Machine-learning estimates, not calculations

surrogate HSE06 gives C substituting for Hf directly beside substitutional Li on the Hf site in monoclinic HfO2 [P21/c] a pair binding energy (C_Hf(0) + Li_Hf(-3) → C_Hf–Li_Hf(-3)) of 1.05 eV.